Surrogate-model predictions

formula & method & remark & work of separation [J/m²] \\
\hline
V(110) on Ta2Si(101) (CuAl2 structure) & ML-estimated r2SCAN+rVV10 & this method has passed no lab check, and failed one on pairs that react & 4.92 \\
rhombohedral Sb2TeSe2(0001)/monoclinic ScTaO4(010) junction & ML-estimated r2SCAN+rVV10 & - & 0.34 \\